Compound; Space group; Case; Functional; Remark; Result
PaTcSi; P4/nmm; -; ML-DFT (r2SCAN); -; ρ_calc 10.7 g/cm³
Ag2K3TeAs3O14; P1; -; ML-hybrid DFT (HSE06); -; reflectance R (hν < Eg) 0.0671
Ti4Sc5YGe2S11; R3m; -; ML-DFT (r2SCAN); -; ρ_calc 3.83 g/cm³
CdRbKBr4; P21; -; ML-r2SCAN+rVV10; -; valence-band density-of-states effective mass 3.84 m_e
Cu2ZnTi; Pc; -; ML-DFT (PBEsol); -; E(lowest non-FM order) − E(FM) 0 meV per magnetic atom
Sr6O5Cl2; R-3m; -; ML-r2SCAN + spin-orbit coupling; -; VB spin splitting 0.00 meV
Ni4Cu2Sb3Te3; Pmm2; -; ML-r2SCAN+rVV10; -; Fermi velocity vF (rms) 4.86 ×10⁵ m/s
CaAu8Yb4; R-3m; -; ML-DFT (LDA); -; mean atomic volume 20.7 Å3/atom
InCo2Sc; Fm-3m; -; ML-DFT (r2SCAN); -; total solar absorptance of an opaque surface 47.2 %
CuLa12Sb2Se6O3; P4/mmm; -; ML-r2SCAN+rVV10; -; smallest eigenvalue of the unscreened plasma frequency tensor 1.49 eV
C16H14CaN2O4; C2/c; -; ML-r2SCAN+rVV10; -; ΔE to next CB 0.01 eV
Cr6ZnTiO20; R-3c; -; ML-DFT (r2SCAN); -; Poisson ratio 0.222
La2Y4Sb3Nb2; I4/mmm; -; ML-r2SCAN+rVV10; -; ε′(633 nm) 2.9
ordered Ga0.5Sc0.5N; Pmc21; -; ML-DFT (r2SCAN); -; valence-band density-of-states effective mass 2.19 m_e
PdBa2Sb; Fm-3m; Te_{Sb} defect; ML-hybrid DFT (HSE06); further charges may be stable; (+/0) thermodynamic transition level below the conduction band edge 0.01 eV
Os2Y; P63/mmc; -; ML-DFT (r2SCAN); -; imaginary dielectric function ε2 (interband only) at 0.75 eV 56
Cu3Mn; I4/mmm; -; ML-DFT (r2SCAN); -; mean atomic volume 12.3 Å3/atom
Fm-3m Ca(111)/P21/c MoO2(010); -; -; ML-r2SCAN+rVV10; -; junction contact potential -2.89 eV
IrBaC2; Amm2; -; ML-DFT (r2SCAN); -; ρ_calc 8.16 g/cm³
MoCsCl3; Pnma; (101) surface plane; ML-DFT (r2SCAN); -; direction-averaged surface stress (tensile positive) 0.01 N/m
Mo4CuPt3V2; P-4m2; -; ML-DFT (r2SCAN); -; elastic stiffness C66 115.3 GPa
Ag3Ni2Ge3; P-62m; -; ML-DFT (r2SCAN); -; E-modulus 93 GPa
dipotassium sulfide (K2S); R-3m; -; ML-r2SCAN+rVV10 shifted to the HSE06 gap; -; RI (long-wavelength limit) 1.79
In2CuO4; I41/amd; -; ML-DFT (r2SCAN); -; Curie–Weiss θ -15 K